Estimated by a model fitted to DFT

* P63mc BeO(10-10) on P-3m1 CaMg2As2(10-11): estimated r²SCAN+rVV10 work of separation 0.7 J/m²
* film of Al(100) on AgCu2PS4(010): estimated r²SCAN+rVV10 (remark: this method failed a lab check: work of separation) work of separation 0.77 J/m²
* TiN(001) coating on TiAl-terminated Ti3AlN(001): estimated r²SCAN+rVV10 (remark: this method has passed no lab check, and failed one on pairs that react) work of separation 2.12 J/m²
* film of AcH2(110) on tetragonal BaTiO3(210): estimated r²SCAN+rVV10 (remark: this method failed a lab check: work of separation) work of separation 1.63 J/m²
* Ru(0001) coating on PtSi(210): estimated r²SCAN+rVV10 (remark: this method has passed no lab check, and failed one on pairs that react) work of separation 3.34 J/m²
* film of Ir3Ge7(110) on SrBi2O4(100): estimated r²SCAN+rVV10 (remark: this method failed a lab check: work of separation) work of separation 0.68 J/m²
* film of RuAl2(111) on SiC2N4(111): estimated r²SCAN+rVV10 work of separation 1.33 J/m²
* film of ZrB2(0001) on Mo(110): estimated r²SCAN+rVV10 work of separation 5.81 J/m²
* Pbam Y4C5(010) on P63mc MgTe(10-10): estimated r²SCAN+rVV10 (remark: this method failed a lab check: work of separation) work of separation 1.06 J/m²
* Ia-3 Sc2O3(100) on P42/mnm RuIn3(001): estimated r²SCAN+rVV10 work of separation 1.59 J/m²
* film of ZrH2(101) on MgAl2C2(0001): estimated r²SCAN+rVV10 (remark: this method failed a lab check: work of separation) work of separation 2.47 J/m²
* film of SrN6(001) on SrHBr(001): estimated r²SCAN+rVV10 work of separation 0.32 J/m²
* film of VH2(111) on YNi2(110): estimated r²SCAN+rVV10 work of separation 2.96 J/m²
* P63/mmc AlTi4N3(0001) on P-421c Pd4S(110): estimated r²SCAN+rVV10 work of separation 4.99 J/m²
* film of hexagonal Co(0001) on ZrIr3(111): estimated r²SCAN+rVV10 work of separation 4.47 J/m²
* Cu(111) coating on ScPO4(100): estimated r²SCAN+rVV10 (remark: this method failed a lab check: a work of adhesion's change between two substrates) work of separation 0.66 J/m²
* film of MgB2(10-11) on NbB(111): estimated r²SCAN+rVV10 work of separation 3.32 J/m²
* film of Al(111) on SrSe(100): estimated r²SCAN+rVV10 (remark: this method failed a lab check: work of separation) work of separation 0.56 J/m²
* film of NbGe2(10-10) on BiSe2(100): estimated r²SCAN+rVV10 (remark: this method failed a lab check: work of separation) work of separation 1.8 J/m²
* film of HfSe3(001) on CuGaS2(110): estimated r²SCAN+rVV10 work of separation 0.39 J/m²
* film of Sr3As4(110) on CoCr2O4(100): estimated r²SCAN+rVV10 work of separation 1.85 J/m²
* film of Li(111) on Ag(110): estimated r²SCAN+rVV10 work of separation 2.05 J/m²
* Fd-3m HfW2(110) on F-43m InP(110): estimated r²SCAN+rVV10 (remark: this method failed a lab check: work of separation) work of separation 3.18 J/m²
* In(101) coating on Y-terminated YB2(0001): estimated r²SCAN+rVV10 (remark: this method has passed no lab check, and failed one on pairs that react) work of separation 2.13 J/m²